Neural-network predictions for real and hypothetical materials

## Y2RhIrSi4 (space group Amm2)
ML-r²SCAN results
bare intraband plasma frequency ħω_p: 5.0 eV